Machine-learning estimates, not calculations

[ML-estimated HSE06] alpha-quartz SiO2 [P3221], As on Si's site next to interstitial N (remark: shallow levels aren't counted): Ec − ε(+1/0) = 6.02 eV
[estimated HSE06] monoclinic ZrO2 [P21/c], Ba on Zr's site next to N on O's site (remark: shallow levels aren't counted): Ec − ε(+3/+2) = 3.7 eV
[ML-estimated HSE06] β-Ga2O3 [C2/m], W on Ga's site next to interstitial H (remark: shallow levels aren't counted): Ec − ε(+2/+1) = 1.05 eV
[surrogate HSE06] 4H-SiC, Mn–H complex (Mn_i–H_i) (remark: shallow levels aren't counted): Ec − ε(+1/0) = 1.45 eV
[estimated HSE06] sinoite (Si2N2O), Zn–Si complex (Zn_Si–Si_N) (remark: shallow levels aren't counted): Ec − ε(+2/+1) = 4.95 eV
[ML-predicted HSE06] monoclinic ordered Hf0.5Zr0.5O2 [Pc, monoclinic], Ti–Mg complex (Ti_Zr–Mg_Hf), an ordered alloy (remark: shallow levels aren't counted): Ec − ε(+2/+1) = 5.16 eV
[ML-estimated HSE06] Si, Cu–vacancy complex (Cu_i–V_Si) (remark: shallow levels aren't counted): Ec − ε(+1/0) = 0.91 eV
[ML-HSE06] cubic C [Fd-3m, cubic], Sn–Ag complex (Sn_C–Ag_C) (remark: shallow levels aren't counted): Ec − ε(+1/0) = 4.01 eV
[ML-estimated HSE06] hexagonal La2O3 [P-3m1, trigonal], Sn–P complex (Sn_La–P_La) (remark: shallow levels aren't counted): Ec − ε(-3/-5) = 0.37 eV
[ML-estimated HSE06] monoclinic Ga1 In1 O4 Zn1 [P2/m, monoclinic], Cr–B complex (Cr_i–B_Ga), an ordered alloy (remark: shallow levels aren't counted): Ec − ε(+3/+2) = 1.61 eV
[estimated HSE06] ceria (CeO2) [Fm-3m, cubic], O–La complex (O_i–La_Ce) (remark: shallow levels aren't counted): Ec − ε(-1/-3) = 0.98 eV
[estimated HSE06] sphalerite (ZnS), C–C complex (C_Zn–C_Zn) (remark: shallow levels aren't counted): Ec − ε(+4/+2) = 2.77 eV
[ML-predicted HSE06] Ga1 N1, K–Be complex (K_i–Be_i) (remark: shallow levels aren't counted): Ec − ε(+3/+1) = 0.31 eV
[ML-predicted HSE06] O1 Zn1, vacancy–La complex (V_Zn–La_Zn) (remark: shallow levels aren't counted): Ec − ε(+1/0) = 2.09 eV
[estimated HSE06] Te1 Zn1, Mg–As complex (Mg_Zn–As_Te) (remark: shallow levels aren't counted): Ec − ε(+1/0) = 2.15 eV
[ML-estimated HSE06] Ge, O–F complex (O_i–F_Ge) (remark: shallow levels aren't counted): Ec − ε(+2/+1) = 0.73 eV
[estimated HSE06] antiferrodistortive SrTiO3, F–Cl complex (F_i–Cl_i) (remark: shallow levels aren't counted): Ec − ε(0/-1) = 1.62 eV
[ML-predicted HSE06] ZrSiO4 [I41/amd], La on Zr's site next to interstitial Mn (remark: shallow levels aren't counted): Ec − ε(-1/-2) = 0.38 eV
[surrogate HSE06] rutile TiO2, Mn–Li complex (Mn_Ti–Li_Ti) (remark: shallow levels aren't counted): Ec − ε(-3/-4) = 1.35 eV
[ML-HSE06] cubic Sc2O3 [Ia-3, cubic], Be–Ta complex (Be_i–Ta_Sc) (remark: shallow levels aren't counted): Ec − ε(+2/+1) = 1.23 eV
[surrogate HSE06] wurtzite BeO, Zn–B complex (Zn_Be–B_Be) (remark: shallow levels aren't counted): Ec − ε(+2/+1) = 8.95 eV
[surrogate HSE06] orthorhombic Hf1 O2 [Pca2_1, orthorhombic], Sr–Al complex (Sr_Hf–Al_Hf) (remark: shallow levels aren't counted): Ec − ε(-1/-3) = 4.21 eV
[ML-HSE06] rhombohedral LaAlO3, Zn–Ga complex (Zn_Al–Ga_La) (remark: shallow levels aren't counted): Ec − ε(+3/+2) = 5.29 eV
[estimated HSE06] Al1 N1, Ge–Br complex (Ge_Al–Br_N) (remark: shallow levels aren't counted): Ec − ε(+3/+1) = 2.65 eV